Estimated by a model fitted to DFT

rock-salt MgO, nearest-neighbor pair of a F interstitial and Mn at a Mg site by ML-estimated HSE06 -> energy lowering upon pairing, Mn_Mg(0) + F_i(-1) → Mn_Mg–F_i(-1) 0.19 eV
zinc-blende CdTe, Sr_Cd-Y_Cd pair by estimated HSE06 -> association energy for Sr_Cd(0) + Y_Cd(+1) → Sr_Cd–Y_Cd(+1) 0 eV
tetragonal SrTiO3, Mo substituting for Sr paired with interstitial Ni at nearest-neighbour distance by ML-estimated HSE06 -> binding energy (attraction positive) for Mo_Sr(0) + Ni_i(0) → Mo_Sr–Ni_i(0) 0.88 eV
germanium, complex of a silver atom occupying a germanium site and aluminum substituting for germanium by estimated HSE06 -> binding energy (positive if they attract) (between neutral defects) 0.6 eV
ZrSiO4 (I41/amd), nearest-neighbour pair of substitutional Ag on the Si site and Sr on the Zr sublattice by ML-predicted HSE06 -> fixed-charge binding energy for Ag_Si(0) + Sr_Zr(0) → Ag_Si–Sr_Zr(0) 0.99 eV
zinc-blende GaAs (F-43m), indium in place of one gallium atom paired with a Sn_Ga substitution by estimated HSE06 -> charge-neutral pair binding energy -0.02 eV
wurtzite ZnO, first-neighbour pair formed by a single As atom replacing O and a single O vacancy by ML-estimated HSE06 -> binding energy (positive if they attract) (As_O(+1) + v_O(+2) → As_O–v_O(+3)) -0.21 eV
monoclinic HfO2, Nb substituting for Hf paired with an extra, interstitial Hf atom by ML-estimated HSE06 -> binding energy (positive if they attract) (between neutral defects) 1.65 eV
zircon-type HfSiO4, complex of gallium substituting for hafnium and a Mo_Si substitution by estimated HSE06 -> binding energy (positive if they attract) (Ga_Hf(-1) + Mo_Si(-2) → Ga_Hf–Mo_Si(-3)) 0.25 eV
crystalline InGaZnO4, with Ga and Zn ordered in rows, Mn_Zn-W_In pair by estimated HSE06 -> E_B (neutral) 0.07 eV
zinc-blende SiGe, nearest-neighbour configuration of the B-on-Si substitution and interstitial Li, an ordered alloy by ML-estimated HSE06 -> complex binding energy, B_Si(-1) + Li_i(+1) → B_Si–Li_i(0) 0.36 eV
4H-SiC (P63mc), first-neighbour pair formed by Mg substituting for C and the N_C substitutional defect by estimated HSE06 -> binding energy of the complex formed via Mg_C(-1) + N_C(+1) → Mg_C–N_C(0) 0.99 eV